- hexagonal Cl1 In1 K6 Se4 (No. 186): ML-r2SCAN+rVV10 (remark: without LO-TO splitting) maximum zone-center phonon frequency (no LO-TO splitting) 222 cm^-1
- monoclinic Ag1 La5 Se8 (No. 4): ML-r2SCAN+rVV10 (remark: without LO-TO splitting) maximum zone-center phonon frequency (no LO-TO splitting) 197 cm^-1